Estimates, from a fitted model

ML-estimated high-frequency dielectric constant:
CaAl4Te7 is 6.9
DyTaSe₄ (dysprosium tantalum selenide) is 9.5
ErGa₃B₄O₁₂ is 3.17
Ba₁.₉₉Cu₀.₀₁Mg₂Fe₁₂O₂₂ (R3̄m) is 4.75
Sr₂Tm₂Co₄O₁₁ (strontium thulium cobalt oxide) is 5.7
Lu₆Cu₇MoO₁₉ (lutetium copper molybdenum oxide) is 4.36
Mn₀.₉₉Li₀.₀₁Se (manganese lithium selenide) is 5.9
Eu₁₁Ga₃As₄O₁₁ is 7.4
Sn1.83Mg0.63Ta1.37O6.39 is 5.0
Cu₂ZnSnS₀.₆₄Se₃.₃₆ is 8.7
KYNiS₃ (potassium yttrium nickel sulfide) is 5.3
SnCl₃ (tin chloride) is 3.64
Fe₂Ru₃S₈ (iron ruthenium sulfide) (P6₃mc) is 15.6
EuBeI₄ (europium beryllium iodide) is 3.81
Pr(TmS₂)₃ is 6.5
Sr₃H₂O₇ is 2.92